Machine-learning estimates, not calculations

At the ML-estimated r2SCAN level, substitutional Ta on the C sublattice diffusing with a C vacancy with charge +1 in SiC [P63mc] (4H) shows an energy barrier for diffusion (excluding formation) of 5.97 eV. According to ML-predicted r2SCAN, interstitial Ba, q = +2 in HfO2 [P21/c] (monoclinic) has a migration barrier of 2.19 eV. At the ML-predicted HSE06 level, migration of interstitial manganese in GeO2 [P42/mnm] (rutile, charge +4) shows a migration energy of 1.22 eV.